monoclinic SrPt(PO4)2(11-2) surface (space group C2/m, no. 12), from the bulk band edges by ML-HSE06 → ionization potential (IP) 8.15 eV
GaAs (110)/TiS2 (0001) by ML-r2SCAN+rVV10 (remark: this method failed a lab check) → work of interfacial separation 0.29 J/m^2
Fe2WO6 (space group Pbcn), neutral O vacancy, O-rich by ML-r2SCAN+U → formation enthalpy 3.67 eV
Al with F in solid solution (750 K) by ML-r2SCAN → ΔG_seg (bulk → GB) -0.73 eV